Estimated by a model fitted to DFT

compound  symmetry  case  theory  migration barrier [eV]
tetragonal tin dioxide  P4_2/mnm, no. 136  diffusion of Sn-site Lu via Sn vacancies, rutile, charge state -5  estimated hybrid DFT (HSE06)  2.86
HfO2  Pca21  Pd migration by the interstitial mechanism, polar orthorhombic, charge +2  surrogate DFT (r2SCAN)  2.56
InP  F-43m  S migration by the vacancy mechanism, zinc-blende, on P's site, paired with a vacancy of P, charge -2  ML-DFT (r2SCAN)  2.4
cubic silicon carbide  F-43m, no. 216  diffusion of C-site F via C vacancies, 3C, charge state +1  ML-predicted DFT (r2SCAN)  4.2
orthorhombic titanium disilicide  Fddd, no. 70  diffusion of Si-site Mo via Si vacancies, C54  ML-predicted DFT (r2SCAN)  2.01
cubic cobalt disilicide  Fm-3m, no. 225  diffusion of Si-site Ca via Si vacancies, fluorite-type  estimated DFT (r2SCAN)  2.22
Ge  Fd-3m  Ru migration by the interstitial mechanism, diamond-cubic, charge +2  ML-estimated DFT (r2SCAN)  0.91
cubic scandium oxide  Ia-3, no. 206  Sn hopping between interstitial positions, bixbyite, charge state +2  ML-predicted hybrid DFT (HSE06)  1.56
CdTe  F-43m  Ca migration by the vacancy mechanism, zinc-blende, on Cd's site, paired with a vacancy of Cd, charge -2  ML-predicted hybrid DFT (HSE06)  1.27
Si  Fd-3m  Se migration by the vacancy mechanism, diamond-cubic, on Si's site, paired with a vacancy of Si, charge -1  ML-DFT (r2SCAN)  1.67
orthorhombic yttrium fluoride  Pnma, no. 62  Nb hopping between interstitial positions, orthorhombic, charge state +5  ML-estimated DFT (r2SCAN)  2.34
MgO  Fm-3m  C migration by the interstitial mechanism, rock-salt, charge -2  ML-estimated DFT (r2SCAN)  2.13
trigonal lanthanum oxide  P-3m1, no. 164  diffusion of O-site Cl via O vacancies, hexagonal, charge state +1  ML-estimated DFT (r2SCAN)  2.62
ZrO2  P42/nmc  Cl migration by the vacancy mechanism, tetragonal, on O's site, paired with a vacancy of O, charge +3  ML-estimated DFT (r2SCAN)  2.02
tetragonal titanium dioxide  I4_1/amd, no. 141  diffusion of Ti-site Zn via Ti vacancies, anatase, charge state -4  estimated hybrid DFT (HSE06)  2.26
monoclinic alumina  C2/m, no. 12  diffusion of O-site P via O vacancies, θ-phase, charge state +1  surrogate hybrid DFT (HSE06)  2.8